crystal  space group  case  method  remark  result
Hf₃AsC  Cmcm, No. 63  -  ML-DFT-r2SCAN  -  bulk elastic modulus 173 GPa
YLuO3/LaIn0.5Lu0.5O3 on LaScO3(001)  -  -  an ML model of a dielectric-dependent hybrid+SOC  this method failed a lab check  CBO (LaIn₀.₅Lu₀.₅O₃ relative to YLuO₃) -0.44 eV
Sr₂GaNbO₆  C2/m, No. 12  oxygen vacancy  ML-DD-RSH-CAM  further charges may be stable  (+1/0) CTL above the VBM 4.34 eV
β-AlIn0.5Ga0.5O3/β-Al0.5In0.5GaO3 on β-Al0.5Ga1.5O3(001)  -  -  an ML model of a dielectric-dependent hybrid+SOC  this method failed a lab check  CBO (β-Al₀.₅In₀.₅GaO₃ relative to β-AlIn₀.₅Ga₀.₅O₃) -0.16 eV
RaBr₄  P-1, No. 2  (010) surface plane  ML-r2SCAN+rVV10  -  VBM depth below vacuum 6.92 eV
Sr2InPt4Rh3  Cmmm  (221) surface  ML-DFT-r2SCAN  -  surface energy 1.39 J m-2
a-Sn₁₈.₂Ga₁₄.₉Zn₄.₁O₆₂.₈  -  -  ML-r2SCAN+rVV10  a learned potential made the glass  elastic modulus (E) 126 GPa
S-terminated Ti₂SC(0001) with an Ir(111) overlayer  -  -  ML-r2SCAN+rVV10  this method failed a lab check  interfacial work of separation 2.06 J m-2